| formula | functional | electron Schottky barrier [eV] |
|---|---|---|
| Pd(111)–rhombohedral oxyfluoride-type YOF(0001) interface | ML-r2SCAN+rVV10 with HSE06 band edges | 3.85 |
| Sc(0001)–sinoite-type Si2N2O(110) interface | ML-r2SCAN+rVV10 with HSE06 band edges | 3.05 |
| Rh(001)–scheelite-type BaWO4(001) interface | ML-r2SCAN+rVV10 with HSE06 band edges | 2.35 |
| Cd(0001) on Sc2Si2O7(111) (thortveitite structure) | ML-r2SCAN+rVV10 with HSE06 band edges | 1.92 |